{"compound": "CaV6CoBi2Ir6", "space_group": "Pm", "method": "ML-r2SCAN+rVV10", "stiffness matrix element C13 [GPa]": 107}
{"compound": "orthorhombic Sr₂PdAu₃", "space_group": "Pmm2, No. 25", "method": "ML-r2SCAN", "stiffness matrix element C13 [GPa]": 40}
{"compound": "Mg10Al10Ge3Pd15N2", "space_group": "R-3m", "method": "ML-r2SCAN", "stiffness matrix element C13 [GPa]": 81}
{"compound": "Sr2PtIr3", "space_group": "R-3m", "method": "ML-r2SCAN", "stiffness matrix element C13 [GPa]": 108}
{"compound": "tetragonal La₉Y₂Mn", "space_group": "P4/mmm, No. 123", "method": "ML-r2SCAN", "stiffness matrix element C13 [GPa]": 21}
{"compound": "monoclinic Sc₂Al₂Cu₇Sn₃Pd", "space_group": "C2/m, No. 12", "method": "ML-r2SCAN", "stiffness matrix element C13 [GPa]": 75}
{"compound": "orthorhombic MnPt₆Zn₅", "space_group": "Cmmm, No. 65", "method": "ML-r2SCAN", "stiffness matrix element C13 [GPa]": 165}
{"compound": "tetragonal Hf₅Ni₄Si", "space_group": "P4/mmm, No. 123", "method": "ML-r2SCAN", "stiffness matrix element C13 [GPa]": 127}
{"compound": "tetragonal Rh₄Hf₃", "space_group": "P4/nmm, No. 129", "method": "ML-r2SCAN", "stiffness matrix element C13 [GPa]": 150}
{"compound": "trigonal V₄Pd₂Cr₃", "space_group": "P-3m1, No. 164", "method": "ML-r2SCAN", "stiffness matrix element C13 [GPa]": 68}
{"compound": "monoclinic Nb₂Pd₄Ir", "space_group": "C2/m, No. 12", "method": "ML-r2SCAN", "stiffness matrix element C13 [GPa]": 157}
{"compound": "YTh6GaNi6Pd4", "space_group": "R-3m", "method": "ML-r2SCAN", "stiffness matrix element C13 [GPa]": 86}
{"compound": "Mo18H24O2", "space_group": "P-1", "method": "ML-r2SCAN+rVV10", "stiffness matrix element C13 [GPa]": 110}
{"compound": "orthorhombic IrSrGe₂", "space_group": "Pccm, No. 49", "method": "ML-r2SCAN", "stiffness matrix element C13 [GPa]": 56}
{"compound": "monoclinic ScMgCoSnO₆", "space_group": "Pc, No. 7", "method": "ML-r2SCAN+U", "stiffness matrix element C13 [GPa]": 122}
{"compound": "LaPd7As2", "space_group": "I4/mmm", "method": "ML-r2SCAN", "stiffness matrix element C13 [GPa]": 114}
{"compound": "tetragonal LaHfPd₂", "space_group": "P4/mmm, No. 123", "method": "ML-r2SCAN", "stiffness matrix element C13 [GPa]": 78}
{"compound": "tetragonal SmAuAl₂", "space_group": "P4/mmm, No. 123", "method": "ML-r2SCAN", "stiffness matrix element C13 [GPa]": 58}
{"compound": "orthorhombic CaCu₆Au₆", "space_group": "Immm, No. 71", "method": "ML-r2SCAN", "stiffness matrix element C13 [GPa]": 102}
{"compound": "Nb14MoZn", "space_group": "P4/mmm", "method": "ML-r2SCAN", "stiffness matrix element C13 [GPa]": 135}
{"compound": "rhombohedral SrPtCuGa", "space_group": "R3m, No. 160", "method": "ML-r2SCAN", "stiffness matrix element C13 [GPa]": 30}
{"compound": "orthorhombic HfAg₃", "space_group": "Cmmm, No. 65", "method": "ML-r2SCAN", "stiffness matrix element C13 [GPa]": 87}
{"compound": "trigonal Ta₂MnZnRe₂O₁₁", "space_group": "P-31m, No. 162", "method": "ML-r2SCAN", "stiffness matrix element C13 [GPa]": 127}
{"compound": "orthorhombic Ca₄Mn₃O₇(BO₃)", "space_group": "Amm2, No. 38", "method": "ML-r2SCAN+U", "stiffness matrix element C13 [GPa]": 86}
{"compound": "hexagonal Zr₂Co₁₂Si₇", "space_group": "P-6, No. 174", "method": "ML-r2SCAN", "stiffness matrix element C13 [GPa]": 147}
{"compound": "orthorhombic Mn₃Fe₃Ni₆MoO₁₈", "space_group": "Pna2₁, No. 33", "method": "ML-r2SCAN+U", "stiffness matrix element C13 [GPa]": 128}
{"compound": "tetragonal Ba₂Sc₂Ge₂O", "space_group": "I4/mmm, No. 139", "method": "ML-r2SCAN", "stiffness matrix element C13 [GPa]": 20}
{"compound": "Pt5RhAg4", "space_group": "P4/mmm", "method": "ML-r2SCAN", "stiffness matrix element C13 [GPa]": 155}
{"compound": "rhombohedral LaHf₄CrAg₃₅Rh₃", "space_group": "R-3, No. 148", "method": "ML-r2SCAN", "stiffness matrix element C13 [GPa]": 79}
{"compound": "BaSrNb3SbAs2O12", "space_group": "P-31m", "method": "ML-r2SCAN", "stiffness matrix element C13 [GPa]": 43}
{"compound": "Ba3PtTe2O9", "space_group": "P-3m1", "method": "ML-r2SCAN", "stiffness matrix element C13 [GPa]": 77}
{"compound": "tetragonal MgTiIrIn", "space_group": "P4mm, No. 99", "method": "ML-r2SCAN", "stiffness matrix element C13 [GPa]": 65}